{"formula": "GaAs1−xSbx (x = 0.5)/Hg0.0625Zn0.125Cd0.8125Se heterostructure on In0.25Al0.75As(001)", "xc": "ML-HSE06 + spin-orbit coupling", "remark": "this method failed a lab check", "hole barrier from the first layer into the second [eV]": 1.11}
{"formula": "CdSe/InSb heterostructure on Al0.125Ga0.875Sb(001)", "xc": "ML-HSE06 + spin-orbit coupling", "remark": "this method failed a lab check", "hole barrier from the first layer into the second [eV]": -1.69}